# Approximate values from a learned model for known or invented materials (not simulated directly)

[ML-r2SCAN] amorphous cobalt-zirconium-iron (85 at.% Co, 9 at.% Zr and 6 at.% Fe) (remark: a learned potential made the glass): formation energy E_f = 0.03 eV per atom
[ML-r2SCAN+rVV10] non-crystalline germanium-silicon-tellurium (5 at.% Ge, 38 at.% Si and 57 at.% Te) (remark: a learned potential made the glass): formation energy E_f = 0.04 eV per atom
[ML-r2SCAN+rVV10] non-crystalline tungsten-nitrogen (34 at.% W and 66 at.% N, ρ = 1.868 g/cm³) (remark: a learned potential made the glass): formation energy E_f = -0.31 eV per atom
[ML-r2SCAN+rVV10] amorphous Hf88Si12 oxynitride with 77% N (remark: a learned potential made the glass): formation energy E_f = -2.09 eV per atom
[ML-r2SCAN+rVV10] non-crystalline Hf₂₀.₆Ta₆.₆Al₆O₆₆.₈ (remark: a learned potential made the glass): formation energy E_f = -3.50 eV per atom
[ML-r2SCAN+rVV10] non-crystalline calcium-silicon-selenium (15 at.% Ca, 31 at.% Si and 54 at.% Se) (remark: a learned potential made the glass): formation energy E_f = -0.69 eV per atom
[ML-r2SCAN+rVV10] non-crystalline zirconium-tellurium-sulfur (7 at.% Zr, 37 at.% Te and 56 at.% S) (remark: a learned potential made the glass): formation energy E_f = -0.09 eV per atom
[ML-r2SCAN+rVV10] amorphous Si47Ge34Y19 oxynitride with 15% N (remark: a learned potential made the glass): formation energy E_f = -2.42 eV per atom
[ML-r2SCAN+rVV10] non-crystalline Si₁₉.₄P₇.₉Al₅.₆O₆₇.₁ (remark: a learned potential made the glass): formation energy E_f = -2.84 eV per atom
[ML-r2SCAN+rVV10] amorphous Al74Lu14B12 oxynitride with 5% N (remark: a learned potential made the glass): formation energy E_f = -3.11 eV per atom
[ML-r2SCAN+rVV10] non-crystalline tin-bismuth-antimony-sulfur (36 at.% Sn, 22 at.% Bi, 14 at.% Sb and 28 at.% S) (remark: a learned potential made the glass): formation energy E_f = -0.12 eV per atom
[ML-r2SCAN+rVV10] amorphous Si65B35 at 2.244 g/cm³ (remark: a learned potential made the glass): formation energy E_f = 0.32 eV per atom
[ML-r2SCAN+rVV10] amorphous Si46Al40Hf10W4 oxide (remark: a learned potential made the glass): formation energy E_f = -3.07 eV per atom
[ML-r2SCAN+rVV10] non-crystalline Hf₃₈.₂O₃₂.₈N₂₉.₁ (remark: a learned potential made the glass): formation energy E_f = -2.75 eV per atom
[ML-r2SCAN+rVV10] amorphous Zn41W38Sn21 oxide (remark: a learned potential made the glass): formation energy E_f = -1.96 eV per atom
[ML-r2SCAN] amorphous tungsten-gold-boron (83 at.% W, 10 at.% Au and 7 at.% B) (remark: a learned potential made the glass): formation energy E_f = 0.39 eV per atom
[ML-r2SCAN+rVV10] a-In₆W₃Pb (remark: a learned potential made the glass): formation energy E_f = 0.35 eV per atom
[ML-r2SCAN+rVV10] amorphous Sb32As12Ge15S41 (remark: a learned potential made the glass): formation energy E_f = -0.10 eV per atom
[ML-r2SCAN+rVV10] amorphous Ni21Si46N33 at 2.934 g/cm³ (remark: a learned potential made the glass): formation energy E_f = -0.52 eV per atom
[ML-r2SCAN+rVV10] amorphous Al49La27Zr24 oxide (remark: a learned potential made the glass): formation energy E_f = -3.50 eV per atom
[ML-r2SCAN+rVV10] amorphous Hf68Lu18Ta9La5 oxide (remark: a learned potential made the glass): formation energy E_f = -3.70 eV per atom
[ML-r2SCAN+rVV10] amorphous scandium phosphorus silicon oxide (P/(Sc+P+Si) = 0.17, Si/(Sc+P+Si) = 0.03) (remark: a learned potential made the glass): formation energy E_f = -3.53 eV per atom
[ML-r2SCAN+rVV10] amorphous Ge15Te63Se22 (remark: a learned potential made the glass): formation energy E_f = 0.02 eV per atom
[ML-r2SCAN+rVV10] amorphous S43Ge34Se23 (remark: a learned potential made the glass): formation energy E_f = -0.24 eV per atom
[ML-r2SCAN+rVV10] amorphous Si50Fe50 oxynitride with 27% N (remark: a learned potential made the glass): formation energy E_f = -2.04 eV per atom
[ML-r2SCAN+rVV10] non-crystalline germanium-antimony-tellurium-selenium (25 at.% Ge, 44 at.% Sb, 22 at.% Te and 9 at.% Se) (remark: a learned potential made the glass): formation energy E_f = 0.07 eV per atom
[ML-r2SCAN+rVV10] amorphous Ta63Ba19Al18 oxynitride with 22% N (remark: a learned potential made the glass): formation energy E_f = -2.74 eV per atom
[ML-r2SCAN+rVV10] amorphous Al69Mo31 oxide (remark: a learned potential made the glass): formation energy E_f = -2.86 eV per atom
[ML-r2SCAN+rVV10] non-crystalline gallium-germanium-arsenic-tellurium (36 at.% Ga, 18 at.% Ge, 12 at.% As and 34 at.% Te) (remark: a learned potential made the glass): formation energy E_f = -0.14 eV per atom
[ML-r2SCAN+rVV10] non-crystalline germanium-silicon-antimony-selenium (6 at.% Ge, 30 at.% Si, 25 at.% Sb and 39 at.% Se) (remark: a learned potential made the glass): formation energy E_f = -0.11 eV per atom
[ML-r2SCAN+rVV10] non-crystalline In₂₁.₁Ti₁₁.₃Bi₅.₃O₆₂.₃ (remark: a learned potential made the glass): formation energy E_f = -2.29 eV per atom
[ML-r2SCAN+rVV10] non-crystalline germanium-silicon-antimony (33 at.% Ge, 36 at.% Si and 31 at.% Sb) (remark: a learned potential made the glass): formation energy E_f = 0.20 eV per atom